Output of a DFT surrogate for real and hypothetical materials (not first-principles results).

[ML-r²SCAN] BMgO4Y in #62, at a temperature of 300 K: κ_lat without phonon-isotope scattering = 4.7 W m-1 K-1
[ML-r²SCAN] Cd2BeO3 in C2/c, temperature: 300: Tr(κ_L)/3 of the isotopically pure material at 300 K (BTE, r2SCAN functional) = 3.6 W m-1 K-1
[ML-r²SCAN] Rb2PtN2 in P-3m1: Tr(κ_L)/3 of the isotopically pure material at 300 K (BTE, r2SCAN functional) = 4.8 W m-1 K-1
[ML-r2SCAN+rVV10] BaP2 in #92, temperature: 300: Tr(κ_L)/3 of the isotopically pure material at 300 K (BTE, r2SCAN functional) = 0.94 W m-1 K-1
[ML-r²SCAN] LiFe3O5 in Pna21, at 300 K: κ_lat without phonon-isotope scattering = 5.3 W m-1 K-1
[ML-r²SCAN] In7Ag7S8O38 in P-1, at 300 K: κ_lat without phonon-isotope scattering = 0.79 W m-1 K-1
[ML-r2SCAN+rVV10] Ac2O2Se in #71: Tr(κ_L)/3 of the isotopically pure material at 300 K (BTE, r2SCAN functional) = 6.6 W m-1 K-1
[ML-r2SCAN+rVV10] As4CuGe2In2Se12Y in #2: Tr(κ_L)/3 of the isotopically pure material at 300 K (BTE, r2SCAN functional) = 0.77 W m-1 K-1
[ML-r²SCAN] Pr4S18Si4Tl2Zn3 in #19, at a temperature of 300 K: κ_lat without phonon-isotope scattering = 0.57 W m-1 K-1
[ML-r2SCAN+rVV10] ScAuS3 in P21/m, at 300 K: κ_lat without phonon-isotope scattering = 6.6 W m-1 K-1
[ML-r²SCAN] LaLi2O4Tl in #121, at a temperature of 300 K: κ_lat without phonon-isotope scattering = 3.8 W m-1 K-1
[ML-r2SCAN+rVV10] PtS4Sn in #166, temperature: 300: Tr(κ_L)/3 of the isotopically pure material at 300 K (BTE, r2SCAN functional) = 35 W m-1 K-1
[ML-r2SCAN+rVV10] CuNaP10Re4 in #8, at a temperature of 300 K: κ_lat without phonon-isotope scattering = 9.5 W m-1 K-1
[ML-r²SCAN] Cu2HS4Sb in #121, at a temperature of 300 K: κ_lat without phonon-isotope scattering = 4.1 W m-1 K-1
[ML-r2SCAN+rVV10] Ag2AuBa3ReTe7 in #2, at a temperature of 300 K: κ_lat without phonon-isotope scattering = 0.41 W m-1 K-1
[ML-r²SCAN] BO4Sb in #141, at a temperature of 300 K: κ_lat without phonon-isotope scattering = 24.8 W m-1 K-1